Estimated by a model fitted to DFT

| compound | theory | remark | work per unit area to separate the interface into two free surfaces [J/m²] |
|---|---|---|---|
| TaB2(10-11)/RaF2(111) junction | ML-r2SCAN+rVV10 | this method failed a lab check: work of separation | 1.08 |
| Fm-3m HoS(100) on Fd-3m YRh2(100) | ML-r2SCAN+rVV10 | - | 2.24 |
| Tc(0001)/Hf3Al3C5(0001) junction | ML-r2SCAN+rVV10 | - | 3.69 |
| Pm-3m ScPt3(100) on P63/mmc Ru(10-11) | ML-r2SCAN+rVV10 | - | 4.53 |
| Pd4S(110)/Cu(100) junction | ML-r2SCAN+rVV10 | - | 3.44 |
| Y2C(0001)/cubic GaN(110) junction | ML-r2SCAN+rVV10 | this method failed a lab check: work of separation | 2.67 |
| HfB2(0001)/Ge2As2Te5(0001) junction | ML-r2SCAN+rVV10 | this method failed a lab check: work of separation | 2.29 |
| I4/mcm CoSn2(101) on Cmcm Pd3S(001) | ML-r2SCAN+rVV10 | - | 2.42 |